Estimates for ideal, clean interfaces

* Ti2AlN(0001) with a HfRu(111) overlayer: estimated r2SCAN+rVV10 work of separation 4.9 J/m²
* Fe3Si(111) with a PdSi(111) overlayer: estimated r2SCAN+rVV10 work of separation 4.03 J/m²
* Si-terminated Ti3SiC2(0001) with a La(111) overlayer: estimated r2SCAN+rVV10 (remark: this method has passed no lab check, and failed one on pairs that react) work of separation 3.31 J/m²
* Im-3m Fe(111) on P63/mmc Ta2AlC(0001): estimated r2SCAN+rVV10 work of separation 4.59 J/m²